Surrogate-model predictions for real and hypothetical materials.

When La10Y3Cu4Bi2P2 in I4/mcm, no. 140 is calculated with ML-r2SCAN, the estimated energy band gap is 0.00 eV.